Rough figures, taken from calculations and perturbed at random.

Estimated energy difference ΔE (substitutional site in the 3rd Si atomic plane minus main interfacial site) for C replacing Ge or Si at the interface between Si0.75Ge0.25 and the Si(001) substrate (1.69×10¹⁴/cm²) (remark: the alloy is an ordered stand-in) (approximate HSE06): -0.03 eV.
The value we adopt for the approximate HSE06 energy change on moving the impurity from the main interface site to the Ge site in the second atomic layer of Si0.75Ge0.25 of Mg replacing Ge or Si at the interface between Si0.75Ge0.25 and the Si(001) substrate (1.69×10¹⁴/cm²) (remark: the alloy is an ordered stand-in) is 0.14 eV.
Within approximate HSE06, the energy change on moving the impurity from the main interface site to the Ga site in the bulk of In0.5Ga0.5As for Al in place of Ga or In at the interface of In0.5Ga0.5As on InP(001) (1.43×10¹⁴ per cm²) comes to 0.16 eV.
For the energy of an interstitial at the interface relative to the main interface site for an interfacial N_Ge or N_Si defect in the Ge/Si(001) heterostructure (1.69×10¹⁴/cm²) (remark: another sort of site lies lower), the approximate HSE06 value is about -0.29 eV.
Approximate r2SCAN puts the energy at the substitutional site in the second Si atomic layer relative to the main interface site for an interfacial B_Ge or B_Si defect in the Ge/Si(111) heterostructure (1.95×10¹⁴/cm²) at 0.21 eV.
Question: For Al_Ge or Al_Si at the interface between Si and the Si0.75Ge0.25(001) substrate (1.66×10¹⁴/cm²) (remark: the alloy is an ordered stand-in), what is the energy with respect to the main interfacial site when replacing silicon in the first atomic layer of Si0.75Ge0.25 in approximate r2SCAN? Answer: 0.1 eV.
According to approximate r2SCAN, the site energy w.r.t. the main interface site (substitutional, bulk-like Si) for Sn replacing Ge or Si at the interface between Si0.5Ge0.5 and the Si(111) substrate (1.95×10¹⁴/cm²) (remark: the alloy is an ordered stand-in) equals 0.0 eV.
If you need the energy change on moving the impurity from the main interface site to the As site in the second atomic layer of Al0.5Ga0.5As for P in place of As at the interface of Al0.5Ga0.5As on GaAs(001) (1.56×10¹⁴ per cm²), approximate r2SCAN gives -0.03 eV.
Checked the approximate r2SCAN energy change on moving the impurity from the main interface site to the N site in the bulk of GaN for substitutional As on the N site at the In0.25Ga0.75N/GaN(0001) interface (2.85×10¹⁴/cm²) and got 0.5 eV.
